formula & symmetry & theory & E$_{form}$ [eV/atom] \\
\hline
In$_{2}$Nb$_{6}$PbCl$_{18}$ & R$\bar{3}$ & ML-r²SCAN+U & -1.5 \\